Machine-learning estimates, not calculations

When Zr on Si's site next to interstitial H in β-Si3N4 (P63/m) is calculated with ML-predicted HSE (remark: shallow levels aren't counted), the (-3/-2) thermodynamic transition level below the conduction band edge is 0.24 eV.
When a complex of a Mo dopant on a Hf site and an Al dopant on a Hf site in polar orthorhombic HfO2 (Pca2_1, No. 29) is calculated with ML-estimated HSE (remark: shallow levels aren't counted), the (-3/-2) thermodynamic transition level below the conduction band edge is 0.79 eV.
When a vacancy of N next to a vacancy of N in wurtzite GaN (P63mc) is calculated with estimated HSE (remark: shallow levels aren't counted), the (+1/+2) thermodynamic transition level below the conduction band edge is 0.8 eV.
We ran ML-estimated HSE on a complex of interstitial Li and a C dopant on an O site in rutile O2Sn (P4_2/mnm, No. 136) (remark: shallow levels aren't counted) and found that its (0/+3) thermodynamic transition level below the conduction band edge is 0.65 eV.
When a complex of interstitial Na and a Ge monovacancy in hexagonal GeO2 is calculated with ML-estimated HSE (remark: shallow levels aren't counted), the (0/+1) thermodynamic transition level below the conduction band edge is 3.34 eV.
When a complex of a Sb dopant on a Si site and a Mg dopant on a Si site in low quartz (O2Si) is calculated with estimated HSE (remark: shallow levels aren't counted), the (-3/-1) thermodynamic transition level below the conduction band edge is 1.25 eV.
When a complex of an Y dopant on a Zn site and an As dopant on a Se site in SeZn is calculated with ML-HSE (remark: shallow levels aren't counted), the (0/+1) thermodynamic transition level below the conduction band edge is 2.28 eV.
We ran ML-HSE on a complex of interstitial Cr and a Si dopant on an In site in InP (remark: shallow levels aren't counted) and found that its (+1/+2) thermodynamic transition level below the conduction band edge is 0.67 eV.
We ran ML-HSE on a complex of an In dopant on a Zr site and a Ba dopant on a Zr site in monoclinic O2Zr (remark: shallow levels aren't counted) and found that its (-3/-1) thermodynamic transition level below the conduction band edge is 3.16 eV.
When a complex of interstitial F and an As dopant on a Zr site in HfO4Zr (Pc, No. 7) (ordered arrangement of the alloy atoms) is calculated with ML-estimated HSE (remark: shallow levels aren't counted), the (0/+1) thermodynamic transition level below the conduction band edge is 4.59 eV.
We ran ML-HSE on a Te-vacancy complex in Ge (remark: shallow levels aren't counted) and found that its (-1/0) thermodynamic transition level below the conduction band edge is 0.52 eV.
We ran ML-predicted HSE on a complex of an In monovacancy and an As dopant on an In site in GaInO4Zn (P2/m, No. 10) (ordered arrangement of the alloy atoms) (remark: shallow levels aren't counted) and found that its (-1/0) thermodynamic transition level below the conduction band edge is 1.93 eV.
We ran estimated HSE on a complex of interstitial H and interstitial F in β-Ga2O3 (C2/m, No. 12) (remark: shallow levels aren't counted) and found that its (0/+1) thermodynamic transition level below the conduction band edge is 3.48 eV.